Estimated by a model fitted to DFT

| crystal | theory | work of separation per unit area [J/m²] |
|---|---|---|
| P-62m Pd2Si(10-10) on P-6m2 ZrTe(10-11) | estimated r2SCAN+rVV10 | 2.7 |